Values estimated by a neural network for possibly hypothetical materials (not first-principles results):

HfO2–Y2O3–Al2O3 glass (85.1 mol% HfO2, 11.5 mol% Y2O3, 3.4 mol% Al2O3) by ML-r²SCAN+rVV10 (remark: a learned potential made the glass) -> density 8.4 g cm⁻³
Hf55Te32Se13 glass by ML-r²SCAN+rVV10 (remark: a learned potential made the glass) -> density 10.3 g cm⁻³
Si0.82Zr0.18O0.94N0.71 glass by ML-r²SCAN+rVV10 (remark: a learned potential made the glass) -> density 3.2 g cm⁻³
amorphous Ge23Sn11Te66 by ML-r²SCAN+rVV10 (remark: a learned potential made the glass) -> density 5.6 g cm⁻³
Si41As38Sn14Ge7 glass by ML-r²SCAN+rVV10 (remark: a learned potential made the glass) -> density 4.5 g cm⁻³
In2O3-Ga2O3-SnO2 glass (molar ratio 35.2:24.8:40) by ML-r²SCAN+rVV10 (remark: a learned potential made the glass) -> density 6.4 g cm⁻³
amorphous Ga43Mg27Ta25Si5 oxide by ML-r²SCAN+rVV10 (remark: a learned potential made the glass) -> density 5.6 g cm⁻³
amorphous Ta37Ga36La27 oxide by ML-r²SCAN+rVV10 (remark: a learned potential made the glass) -> density 6.6 g cm⁻³
amorphous Bi48Al35La17 oxide by ML-r²SCAN+rVV10 (remark: a learned potential made the glass) -> density 6.6 g cm⁻³
B54Ga20S15Al11 glass by ML-r²SCAN+rVV10 (remark: a learned potential made the glass) -> density 4.0 g cm⁻³
In2O3–ZnO–Nb2O5 glass (35.9 mol% In2O3, 43.8 mol% ZnO, 20.3 mol% Nb2O5) by ML-r²SCAN+rVV10 (remark: a learned potential made the glass) -> density 6.0 g cm⁻³
amorphous Zr39Si31B30 oxynitride with 49% N by ML-r²SCAN+rVV10 (remark: a learned potential made the glass) -> density 3.9 g cm⁻³
Ba0.55Si0.45O0.77N0.45 glass by ML-r²SCAN+rVV10 (remark: a learned potential made the glass) -> density 4.6 g cm⁻³
amorphous Mo52B26Ti10W12 by ML-r²SCAN (remark: a learned potential made the glass) -> density 9.8 g cm⁻³
HfO2–SrO–Al2O3–BaO glass (44.3 mol% HfO2, 28.4 mol% SrO, 13.6 mol% Al2O3, 13.6 mol% BaO) by ML-r²SCAN+rVV10 (remark: a learned potential made the glass) -> density 6.2 g cm⁻³
amorphous Ti49Sr36Hf15 oxide by ML-r²SCAN+rVV10 (remark: a learned potential made the glass) -> density 4.9 g cm⁻³
glassy W46B30Ta14Si10 by ML-r²SCAN (remark: a learned potential made the glass) -> density 14.8 g cm⁻³
Se78S14Sb8 glass by ML-r²SCAN+rVV10 (remark: a learned potential made the glass) -> density 4.1 g cm⁻³
ZnO-doped In2O3 glass (3.9 mol% ZnO) by ML-r²SCAN+rVV10 (remark: a learned potential made the glass) -> density 6.9 g cm⁻³
GeO2-TiO2 glass (molar ratio 93:7) by ML-r²SCAN+rVV10 (remark: a learned potential made the glass) -> density 3.6 g cm⁻³
glassy Fe57B25Ti18 by ML-r²SCAN (remark: a learned potential made the glass) -> density 6.5 g cm⁻³
amorphous As29Sb11S60 by ML-r²SCAN+rVV10 (remark: a learned potential made the glass) -> density 3.4 g cm⁻³
SiO2–La2O3 glass (81 mol% SiO2, 19 mol% La2O3) by ML-r²SCAN+rVV10 (remark: a learned potential made the glass) -> density 3.8 g cm⁻³
SnO2–Al2O3 glass (78 mol% SnO2, 22 mol% Al2O3) by ML-r²SCAN+rVV10 (remark: a learned potential made the glass) -> density 5.7 g cm⁻³